Output of a DFT surrogate for real and hypothetical materials (not simulated directly).

With ML-r²SCAN, we obtain for ZnCr2Te4 in Fd-3m a modulus of elasticity in shear of 29 GPa. With ML-r²SCAN, we obtain for Cu3Zn2Zr in P4/mmm a modulus of elasticity in shear of 42 GPa. Calculations on Fe2Cu3Al8 in I-43d with ML-r²SCAN yield a modulus of elasticity in shear of 66 GPa. With ML-r2SCAN+rVV10, we obtain for CdCeNa2Se4 in P2_12_12_1 a modulus of elasticity in shear of 17 GPa. Calculations on BaBr3K in R-3 with ML-r²SCAN yield a modulus of elasticity in shear of 4.6 GPa. With ML-r²SCAN, we obtain for AgEuZn2 in Cmcm a modulus of elasticity in shear of 20 GPa. With ML-r²SCAN, we obtain for In3Ir3Sc10Sn5 in P4_2/mmc a modulus of elasticity in shear of 47 GPa. With ML-r²SCAN, we obtain for Fe3Hf2S15Th4 in C2/c a modulus of elasticity in shear of 33 GPa.